Estimates, from a fitted model

For each compound: ML-estimated electron affinity [electronvolts]; ML-estimated volume per atom [Å³]; ML-estimated bulk modulus B [GPa]
SrNa₂Se₄Ge [#144]: 3.43 26.3 29.2
OH₆NPbCl₃: 2.60 14.00 20.3
NaAg₂Sb: 3.40 21.6 44.0
GeH₅CBr₃N₂: 3.46 16.69 10.6
cesium selenide (Cs₂Se): 0.47 44.1 13.8
Zn₀.₂₁Sn₁.₇₉N₂: 4.29 15.10 112
Ti0.99V0.01Se2: 5.47 21.7 37.7
BeRh₂S₄ [#227]: 4.53 16.13 121